Learned estimates of DFT results for real and hypothetical materials

At the ML-r2SCAN level, As₄DyMo [Cm, #8] shows a 13 component of the elastic stiffness tensor in Voigt notation of 55 GPa.

According to ML-r2SCAN + SOC, K2PbUS4 [P2/m] has a conduction-band spin splitting Δ_c of 0.0 meV.

According to ML-r2SCAN, InPd₂Tb₂ [R3c, #161] has a C_abs/V of a small sphere in water (400–700 nm) of 20.4 μm²/μm³.

At the ML-r2SCAN level, a neutral Zn vacancy in Zn2TiNa [Fm-3m] (Zn-rich) shows a total magnetic moment change ΔM of 0.00 Bohr magnetons.

At the ML-r2SCAN level, FeO₆Ti₂ [C2/c, #15] shows a cohesive energy of the solid of 6.02 eV atom⁻¹.

At the ML-r2SCAN level, CoPt₂ [Fd3̄m, #227] shows a cohesive energy of the solid of 5.46 eV atom⁻¹.

According to ML-r2SCAN, Ru₅Ti₄V [P4/mmm, #123] has a maximum ρλ over the transport axes of 30.8 ×10⁻¹⁶ Ω m².

According to ML-r2SCAN+rVV10, P4/nmm BiOI(001) on P63mc AlN(11-20), fit 4 has a shortest nearest-neighbor distance across the interface of 3.09 Å.

According to ML-r2SCAN, Al₂Ca₂InNi₄Sr₃Y₃ [P1, #1] has a cohesive energy of the solid of 3.64 eV atom⁻¹.

According to ML-r2SCAN, CoRh4Al5 [P4/mmm] has an interband part of Im ε(ω) at a photon energy of 3 eV of 11.1.

According to ML-r2SCAN, C₂N₅V₆Zr [R3̄m, #166] has a L* value of 76.8.

According to ML-HSE06, potassium chromate (K₂CrO₄) [Fddd, #70] has an estimated energy gap including spin-orbit interaction of 4.51 eV.

According to ML-r2SCAN+rVV10, BGa₃Mg₂Rh₃ [P4mm, #99] has a largest principal plasma frequency of 4.36 eV.

According to ML-r2SCAN+rVV10, AgScTe₂ [P4̄2₁m, #113] has a valence-band separation E_v1 − E_v2 of 0.225 eV.

At the ML-r2SCAN+rVV10 level, Ag₂Cl₆Zr [P4₂/mnm, #136] shows a net magnetization of 0.000 μ_B/atom.

At the ML-r2SCAN level, MoTaTi [C2/m, #12] shows a wavelength of the dip in reflectivity of 442 nm.